Surrogate-model predictions

Q: What does ML-r2SCAN+rVV10 give for a Nb₃Al₂C(110)/ScNi₂(100) stack?
A: The ideal work of separation is 4.11 J m-2.

Task: estimate the ML-r2SCAN+rVV10 result for AgMg(110) in contact with bismite-structured bismuth oxide (1̄01) (remark: this method failed a lab check: a work of adhesion's change between two substrates).
Answer: ideal work of separation 1.04 J m-2

Q: What does ML-r2SCAN+rVV10 give for tungsten(110) in contact with tugarinovite-structured molybdenum dioxide (010) (remark: this method has passed no lab check, and failed one on pairs that react)?
A: The ideal work of separation is 3.26 J m-2.

Q: What does ML-r2SCAN+rVV10 give for P63/mmc Mg(0001) on P-4m2 Ga2AsP(100) [zincblende (110)] (remark: this method failed a lab check: work of separation)?
A: The ideal work of separation is 1.19 J m-2.